# Properties predicted by machine learning for known or invented materials

We ran ML-r2SCAN+U on MnScRuO6 in P4_2nm and found that its estimated band gap is 0.44 eV.
We ran ML-r2SCAN meta-GGA on a dilute Ba solute in Pt in Fm-3m and found that its heat of solution from its element is 1.43 eV.